# Learned estimates of DFT results for possibly hypothetical materials

When Be(0001) on α-silicon nitride-type Si$_3$N$_4$(0001) is calculated with ML-r2SCAN+rVV10 (remark: this method failed a lab check), the work of separation is 1.92 J/m².
When amorphous N0.6P0.4O2.5 on GaN is calculated with ML-r2SCAN with hybrid band edges (remark: a learned potential made the glass; this method failed a lab check), the electron barrier is 2.81 eV.
We ran an ML model of the study of adsorption in HSE06+D4 (starting from r2SCAN+rVV10's structures) on the (10-3) surface of Sr2SiS4 (space group P21/m) and found that its adsorption energy of S by HSE06+D4 is 0.67 eV.
When an In$_{0.0625}$Al$_{0.9375}$As$_{0.5}$P$_{0.5}$/Ge$_{0.6875}$Si$_{0.3125}$ heterostructure grown on Si$_{0.75}$Ge$_{0.25}$(001) is calculated with ML-HSE06 + spin-orbit coupling (remark: this method failed a lab check), the hole barrier from the first layer into the second is -1.07 eV.